Predictions of a model fitted to DFT.

compound	space group	functional	predicted energy band gap [eV]
Y3BTe6	Cmc21	ML-r2SCAN+rVV10	0.9
orthorhombic Na2RuNbO6	Imma, orthorhombic	ML-r2SCAN	0.6